Estimates for ideal, clean interfaces

estimated r2SCAN+rVV10 run on P-3m1 MgAl2C2(0001) on I4/mmm Na2HgO2(001) finished: work of separation = 0.62 J/m²
estimated r2SCAN+rVV10 run on Pbam Ru5Si3(010)/P63/mmc Os(10-11) interface finished: work of separation = 5.18 J/m²
estimated r2SCAN+rVV10 run on P-6m2 WC(10-10)/P4/nmm BiOI(001) interface (remark: this method failed a lab check: work of separation) finished: work of separation = 0.29 J/m²
estimated r2SCAN+rVV10 run on Fm-3m NbN(100) on Pnma BaH2(011) (remark: this method failed a lab check: work of separation) finished: work of separation = 1.3 J/m²
estimated r2SCAN+rVV10 run on P-62m NaO(10-10)/F-43m CdSe(110) interface finished: work of separation = 1.11 J/m²
estimated r2SCAN+rVV10 run on Fm-3m Pt(100)/Pnma Sr2Ge(010) interface (remark: this method failed a lab check: work of separation) finished: work of separation = 3.55 J/m²
estimated r2SCAN+rVV10 run on P63/mmc K3Bi(10-11)/I4/mmm Ca4P2O(110) interface finished: work of separation = 0.72 J/m²
estimated r2SCAN+rVV10 run on W(110)/C(001) (diamond structure) stack (remark: this method failed its lab check) finished: work of separation = 4.12 J/m²
estimated r2SCAN+rVV10 run on Pnnm In4Se3(010)/Fm-3m SrS(100) interface finished: work of separation = 0.28 J/m²
estimated r2SCAN+rVV10 run on P4/mmm Ba2Nb5O9(001)/C2/m BiSe2(100) interface (remark: this method failed a lab check: work of separation) finished: work of separation = 1.32 J/m²
estimated r2SCAN+rVV10 run on R-3m RbHoSe2(0001)/P21/c Bi2O3(010) interface finished: work of separation = 0.37 J/m²
estimated r2SCAN+rVV10 run on Pm-3m PrHg(110)/Fm-3m PbSe(110) interface (remark: this method failed a lab check: work of separation) finished: work of separation = 1.32 J/m²
estimated r2SCAN+rVV10 run on Fm-3m Ag(111) on Pm-3n Nb3Sn(111) finished: work of separation = 2.42 J/m²
estimated r2SCAN+rVV10 run on Cmcm ScSi(010)/I41/amd YSi2(101) interface finished: work of separation = 1.74 J/m²
estimated r2SCAN+rVV10 run on Pnnm PtGe2(110) on Fd-3m Ti2C(100) finished: work of separation = 2.58 J/m²
estimated r2SCAN+rVV10 run on I41/amd YSi2(103)/Fm-3m Rh(110) interface finished: work of separation = 4.77 J/m²
estimated r2SCAN+rVV10 run on P4/mbm Nb3Si2(100)/Cmc21 Ag2GeS3(100) interface (remark: this method failed a lab check: work of separation) finished: work of separation = 2.7 J/m²
estimated r2SCAN+rVV10 run on Pnnm PtGe2(110)/Im-3m Cr(110) interface finished: work of separation = 2.87 J/m²
estimated r2SCAN+rVV10 run on Cmcm Ta3N5(001) on R-3 CaPtF6(01-12) finished: work of separation = 1.18 J/m²
estimated r2SCAN+rVV10 run on Pm-3m PrHg(110)/Pnma Cr3C(001) interface finished: work of separation = 3.11 J/m²
estimated r2SCAN+rVV10 run on Mo(110)/V-terminated V3Si(111) (A15 structure) stack (remark: this method has passed no lab check, and failed one on pairs that react) finished: work of separation = 4.84 J/m²
estimated r2SCAN+rVV10 run on R-3m RbSmO2(10-11)/F-43m VFeSb(110) interface finished: work of separation = 0.91 J/m²
estimated r2SCAN+rVV10 run on R-3c Ti2O3(11-20)/P63/mmc PtSn(10-11) interface finished: work of separation = 1.58 J/m²
estimated r2SCAN+rVV10 run on Pm-3m LaPb3(110)/I4/mmm La2O2Te(101) interface (remark: this method failed a lab check: work of separation) finished: work of separation = 0.97 J/m²
estimated r2SCAN+rVV10 run on C2/m Ni3Sn4(001)/R-3m KPrO2(0001) interface (remark: this method failed a lab check: work of separation) finished: work of separation = 0.45 J/m²
estimated r2SCAN+rVV10 run on Pm-3m YZn(110)/Pbam Y4C5(010) interface finished: work of separation = 2.57 J/m²
estimated r2SCAN+rVV10 run on I4/mmm In(001) on P63/mmc Zr(0001) finished: work of separation = 2.55 J/m²
estimated r2SCAN+rVV10 run on I41md NbAs(001)/Fm-3m YB12(100) interface finished: work of separation = 4.57 J/m²
estimated r2SCAN+rVV10 run on Pnma Pd3B(110)/Fm-3m PbS(100) interface (remark: this method failed a lab check: work of separation) finished: work of separation = 1.36 J/m²
estimated r2SCAN+rVV10 run on I4/mcm Fe2B(001)/Pnma TiSi(210) interface finished: work of separation = 4.19 J/m²
estimated r2SCAN+rVV10 run on Pnma TiSi(210) on P212121 ZnO2H2(001) (remark: this method failed a lab check: work of separation) finished: work of separation = 1.53 J/m²
estimated r2SCAN+rVV10 run on P42/nmc Nb4O5(100)/Pm-3m CsHgF3(100) interface (remark: this method failed a lab check: work of separation) finished: work of separation = 4.33 J/m²